Estimates, from a fitted model

For each compound: ML-estimated bulk modulus [GPa]; ML-estimated melting point [K]; ML-estimated shear modulus [GPa]; ML-estimated atomic volume [Å³]; ML-estimated Debye temperature Θ_D [K]
CsH3F4 | 11.3, 312, 5.4, 14.86, 180
Mo3Pd2C | 289, 1850, 101, 13.35, 400
CaInAu2 | 78, 1232, 23.0, 20.9, 180
Zr2Ca | 52, 1385, 24.0, 28.0, 260
K0.9Mg0.1F | 34.6, 1108, 17.3, 18.36, 340
Y3FeWO9 | 175, 1955, 72, 11.99, 450
InAl3 | 66, 740, 19.3, 19.04, 280
Pr0.3Nb0.7 (Im-3m) | 92, 1575, 23.1, 22.4, 180
K3ScO3 | 47.9, 1294, 18.5, 19.04, 340
BO6 | 10.7, 310, 9.6, 12.78, 290
BaMn3Zn4Te6S2 | 42.0, 1306, 20.2, 26.9, 200
Co5Si2 | 220, 1444, 83, 10.88, 470
MgTa2Pb3O9 (Pm-3m) | 117, 1653, 66, 13.31, 330
BH2Si2OClF3 | 9.6, 368, 5.8, 16.50, 220
Y4Cd3Pb3I6Cl6 | 22.3, 897, 10.1, 32.9, 140
SrMg(SiO3)2 | 104, 1678, 67, 11.64, 590